Values estimated by a neural network for real and hypothetical materials (not first-principles results)

the Td-WTe2/ML MoSi2N4 junction was studied in ML-r²SCAN+rVV10, where its unrelaxed work of separation equals 0.26 J/m².